Neural-network predictions for real and hypothetical materials (not calculations):

[an ML model of the study of adsorption in HSE06+D4 (starting from r²SCAN's structures)] GdRhAu2 (Cmcm), (010) surface: adsorption energy of hydrogen from HSE06 with the D4 dispersion correction = -0.4 eV
[ML-r²SCAN] ordered Ca0.25Sr0.75Ag(101) (Pm): surface energy γ = 0.6 J/m²
[ML-r²SCAN] SrTe4O9 (C2/c): high-frequency relative permittivity = 4.1
[ML-HSE06] ordered PrIn0.25Al0.75N2 (P3121): static dielectric constant = 23
[ML-r²SCAN] Ba5CaO6 (C2/m), (10-1) surface: surface energy γ = 0.4 J/m²
[ML-r²SCAN+U] Nd4Li2O7(101) (C2/m) (remark: 4f levels left out): E_vac − E_VBM = 5.1 eV
[ML-HSE06] Cs5Ca10Br2Cl2F21 (Cmcm): predicted band-gap energy = 6.1 eV
[ML-r²SCAN] CsRh3S5 (C2/m), temperature: 300: average LTC at 300 K excluding isotope scattering, from r2SCAN Boltzmann transport calculations = 4 W m⁻¹ K⁻¹
[ML-r²SCAN] Ag6Al2Ga3 (R-3m): plasma frequency = 7.1 eV
[ML-r²SCAN+rVV10 with HSE06 band edges] single-layer WSe2 on a 1T-TaSe2 electrode (remark: this method failed a lab check): Φ_Bn = 1.4 eV
[ML-r²SCAN and PBEsol+U] AgHg2GaS4 (P312): static dielectric constant = 16
[an ML model of a dielectric-dependent hybrid+SOC] Y0.5La0.5ScO3/Sr0.5Ba0.5TiO3 heterostructure, coherently strained to (001)-oriented SrTiO3 (remark: this method failed a lab check): VBO (La0.5Y0.5ScO3 relative to Ba0.5Sr0.5TiO3) = -0.3 eV
[ML-RPBE] YIrAl(101) (Pnma): *CO adsorption energy ΔE from RPBE = -1.8 eV
[ML-HSE06+SOC] Cd0.875Zn0.125Se/GaSb0.875As0.125 heterostructure, coherently strained to (001)-oriented InAs (remark: this method failed a lab check): CBO (GaAs0.125Sb0.875 relative to Zn0.125Cd0.875Se) = 0.5 eV
[an ML model of a dielectric-dependent hybrid+SOC] NaSb0.25Ta0.75O3/PbSn0.5Zr0.5O3 heterostructure, coherently strained to (001)-oriented PbZrO3 (remark: this method failed a lab check): CBO (PbZr0.5Sn0.5O3 relative to NaTa0.75Sb0.25O3) = 0.3 eV
[ML-r²SCAN] PbP6N12H4 (Fmm2): ε_∞ (r2SCAN) = 4.1